At the ML-RPBE level, the (110) surface of HfTa2AlGe4 (P2/c) shows a RPBE E_ad(OH) of -1.13 eV.
At the ML-RPBE level, the (112) surface of NbAl3 (I4/mmm) shows a RPBE E_ad(CO) of -1.83 eV.
At the ML model of the study of adsorption in HSE06+D4 (starting from r2SCAN's structures) level, a (131) slab of Cu₅La (#65) shows a HSE06-D4 E_ad of H of -0.67 eV.
According to ML-r2SCAN, a (021) slab of LuTa₃SiPt₂ (#65) has a COOH adsorption energy (r2SCAN) of -2.78 eV.
At the ML-RPBE level, the (010) surface of Na4P2Se6 (P21/c) shows a ΔE_C (RPBE) of 4.57 eV.
At the ML-r2SCAN level, a (001) slab of Ti₄OGa₃ (#139) shows a H₂O adsorption energy (r2SCAN) of -0.59 eV.
At the ML-RPBE level, a (101̄2) slab of In₃₂PC₂₄N₇ (#186) shows a ΔE_O (RPBE) of -0.18 eV.
According to ML-RPBE, a (110) slab of Ra₅Mn₅O₁₃ (#83) has a ΔE_H (RPBE) of -0.81 eV.
According to ML-RPBE, a (111) slab of Ta₂Ru₆B (#225) has a ΔE_O (RPBE) of -0.95 eV.
At the ML-RPBE level, a (101) slab of Sc₄SnAsSe₂ (#10) shows a ΔE_H (RPBE) of 0.25 eV.
According to an ML model of the study of adsorption in HSE06 (starting from r2SCAN's structures), a (001) slab of Mg₄Ta₆Mo₆Ag₂N₉ (#12) has an oxygen adsorption energy calculated with the HSE06 hybrid functional of 0.36 eV.
According to an ML model of the study of adsorption in HSE06+D4 (starting from r2SCAN's structures), the (100) surface of Y5Hf3N8 (Cmmm) has an adsorption energy E_ads of OH calculated using HSE06 with the D4 dispersion correction of -1.80 eV.
At the ML model of the study of adsorption in HSE06+D4 (starting from r2SCAN's structures) level, a (110) slab of Zr₃TiN₄ (#221) shows a HSE06-D4 E_ad of N of -0.19 eV.
According to an ML model of the study of adsorption in HSE06 (starting from r2SCAN+rVV10's structures), the (001) surface of AgMg2InTe4 (I-42m) has a sulfur adsorption energy calculated with the HSE06 hybrid functional of 0.44 eV.
At the ML model of the study of adsorption in HSE06 (starting from r2SCAN's structures) level, a (011̄8) slab of Th₃HfC₄ (#166) shows an oxygen adsorption energy calculated with the HSE06 hybrid functional of -1.36 eV.
At the ML-BEEF-vdW, on RPBE's structures level, a (101̄1) slab of Ti₂CSb (#194) shows an OH adsorption energy (BEEF-vdW) of -1.64 eV.
According to ML-RPBE, a (012) slab of Nb₂CoGe (#11) has a RPBE E_ad(CH₃) of 0.11 eV.
According to ML-r2SCAN, a (010) slab of TiTa₅C₅ (#12) has an E_ad of F using r²SCAN of -1.56 eV.
At the ML model of the study of adsorption in HSE06 (starting from r2SCAN's structures) level, the (10-17) surface of Ba2CaB6O12 (R-3c) shows a hydrogen adsorption energy calculated with the HSE06 hybrid functional of 1.60 eV.
According to ML-BEEF-vdW, on RPBE's structures, a (112) slab of ZrGa₂Ge (#119) has a CO adsorption energy (BEEF-vdW) of -1.11 eV.
According to ML-RPBE, a (103) slab of ScPt₂Si₂ (#139) has a ΔE_H (RPBE) of -0.09 eV.
According to ML-RPBE, the (210) surface of Hf2Ga3 (Fdd2) has a RPBE E_ad(CO) of -1.64 eV.
According to ML-BEEF-vdW, on RPBE's structures, a (0001) slab of Rh₃SbLa₂ (#194) has an OOH adsorption energy (BEEF-vdW) of 1.99 eV.
According to ML-RPBE, a (101̄1) slab of MgFeAl₉ (#194) has a ΔE_H (RPBE) of -0.16 eV.